ML-r2SCAN meta-GGA predicts that amorphous B79Ti21 oxide (remark: a learned potential made the glass) has a static dielectric constant of 5.8. ML-r2SCAN meta-GGA gives amorphous Si50Y34B9Al7 oxide (remark: a learned potential made the glass) a static dielectric constant of 9. ML-r2SCAN meta-GGA predicts that 50.4Y2O3-49.6BaO glass (mol%) (remark: a learned potential made the glass) has a static dielectric constant of 17. ML-r2SCAN meta-GGA predicts that Ge32Te61Se7 glass (remark: a learned potential made the glass) has a static dielectric constant of 25. ML-r2SCAN meta-GGA predicts that Al0.32Ca0.31Hf0.22Si0.15O0.931N0.399 glass (remark: a learned potential made the glass) has a static dielectric constant of 13. ML-r2SCAN meta-GGA gives amorphous Ti82Bi18 oxide (remark: a learned potential made the glass) a static dielectric constant of 33. ML-r2SCAN meta-GGA predicts that Ge20Sb16Sn11S53 glass (remark: a learned potential made the glass) has a static dielectric constant of 22. ML-r2SCAN meta-GGA gives P0.68Si0.23Ge0.09O1.244N0.731 glass (remark: a learned potential made the glass) a static dielectric constant of 5.9. ML-r2SCAN meta-GGA gives 53.8ZnO-36.3TeO2-9.9In2O3 glass (mol%) (remark: a learned potential made the glass) a static dielectric constant of 16. ML-r2SCAN meta-GGA gives Si0.64B0.18Y0.18O0.56N0.84 glass (remark: a learned potential made the glass) a static dielectric constant of 9. ML-r2SCAN meta-GGA predicts that 79.5ZnO-20.5P2O5 glass (mol%) (remark: a learned potential made the glass) has a static dielectric constant of 9. ML-r2SCAN meta-GGA predicts that amorphous Si86Ca14 oxide (remark: a learned potential made the glass) has a static dielectric constant of 5.1. ML-r2SCAN meta-GGA predicts that 40.8Al2O3-56.3SiO2-2.8ZrO2 glass (mol%) (remark: a learned potential made the glass) has a static dielectric constant of 6.5. ML-r2SCAN meta-GGA predicts that 37La2O3-42.5ZrO2-20.5Al2O3 glass (mol%) (remark: a learned potential made the glass) has a static dielectric constant of 21. ML-r2SCAN meta-GGA gives 46La2O3-36K2O-11P2O5-7B2O3 glass (mol%) (remark: a learned potential made the glass) a static dielectric constant of 16. ML-r2SCAN meta-GGA predicts that Al0.95Si0.05O0.685N0.56 glass (remark: a learned potential made the glass) has a static dielectric constant of 9. ML-r2SCAN meta-GGA predicts that 63.6SiO2-13.6Al2O3-22.7GeO2 glass (mol%) (remark: a learned potential made the glass) has a static dielectric constant of 4.8. ML-r2SCAN meta-GGA gives amorphous Y79Fe12Ti9 oxide (remark: a learned potential made the glass) a static dielectric constant of 19. ML-r2SCAN meta-GGA predicts that amorphous Si52Pb48 oxide (remark: a learned potential made the glass) has a static dielectric constant of 12. ML-r2SCAN meta-GGA predicts that Mg0.44Si0.34B0.22O1.185N0.177 glass (remark: a learned potential made the glass) has a static dielectric constant of 7.1. ML-r2SCAN meta-GGA gives Si0.73Na0.27O0.491N0.736 glass (remark: a learned potential made the glass) a static dielectric constant of 8. ML-r2SCAN meta-GGA predicts that amorphous Al44Sn33In23 oxide (remark: a learned potential made the glass) has a static dielectric constant of 13. ML-r2SCAN meta-GGA predicts that Ge22Te61Se17 glass (remark: a learned potential made the glass) has a static dielectric constant of 22. ML-r2SCAN meta-GGA predicts that 68HfO2-32CaO glass (mol%) (remark: a learned potential made the glass) has a static dielectric constant of 17.